A fitted model's guesses for known or invented materials (not first-principles results):

ML-HSE06 predicts that the (11-21) surface of Y3Ta4InGe4Se20 (P3) (from the bulk band edges) has an ionization energy of 5.53 eV.

ML-r2SCAN predicts that the Mg<sub>16</sub>SeS<sub>15</sub>(100) surface (I-43m) (from the bulk band edges) has an ionization energy of 6.28 eV.

ML-r2SCAN+U predicts that the MgPO<sub>4</sub>(101) surface (Pnma) (from the bulk band edges) has an ionization energy of 8.16 eV.

ML-r2SCAN+rVV10 predicts that the Mn<sub>2</sub>MgP<sub>2</sub>(001) surface (C2) (from the bulk band edges) has an ionization energy of 4.29 eV.

ML-r2SCAN+U predicts that the orthorhombic CrYO<sub>3</sub>(001) surface (from the bulk band edges) has an ionization energy of 5.14 eV.

ML-HSE06 gives the (01-12) surface of K2Tc6NiCl18 (R-3) (from the bulk band edges) an ionization energy of 6.68 eV.

ML-r2SCAN gives the CuSrF<sub>4</sub>(1-10) surface (P-1) (from the bulk band edges) an ionization energy of 6.74 eV.

ML-HSE06 gives the AuNaFr<sub>2</sub>F<sub>6</sub>(110) surface (Fm-3m) (from the bulk band edges) an ionization energy of 8.24 eV.

ML-r2SCAN+rVV10 predicts that the Tl<sub>2</sub>GeCl<sub>2</sub>F<sub>4</sub>(20-1) surface (C2/m) (from the bulk band edges) has an ionization energy of 7.24 eV.

ML-HSE06 predicts that the PbGe<sub>12</sub>Si<sub>11</sub>O<sub>48</sub>(20-1) surface (C2) (from the bulk band edges) has an ionization energy of 9.49 eV.

ML-HSE06 gives the (111) surface of Ca3Ti2O7 (Cmcm) (from the bulk band edges) an ionization energy of 6.21 eV.

ML-r2SCAN predicts that the TiGd<sub>2</sub>S<sub>5</sub>(210) surface (Pnma) (from the bulk band edges) has an ionization energy of 5.64 eV.

ML-r2SCAN gives the LaSi<sub>2</sub>Pb<sub>2</sub>C<sub>6</sub>(010) surface (Cm) (from the bulk band edges) an ionization energy of 4.13 eV.

ML-HSE06 gives the Pt<sub>2</sub>Th<sub>3</sub>YSe<sub>9</sub>(111) surface (P1) (from the bulk band edges) an ionization energy of 5.45 eV.

ML-HSE06 gives the Pa<sub>3</sub>AsN<sub>4</sub>(0001) surface (R-3m) (from the bulk band edges) an ionization energy of 5.54 eV.

ML-r2SCAN gives the 1:2 ordered perovskite Nb<sub>2</sub>MgBa<sub>3</sub>O<sub>9</sub>(10-12) surface (from the bulk band edges) an ionization energy of 6.04 eV.